Estimates, from a fitted model

ML-estimated bulk modulus B [GPa]
Bi3TeAs, 43.4
Gd0.1Ce0.9, 22.6
Ca3In4O9, 137
Mg(ClO3)2, 21.3
ErCoCu, 101
Ca6Si2AsRhO6, 87
La2AlCo9, 112
Zr3V4Ir0.05Al1.95, 121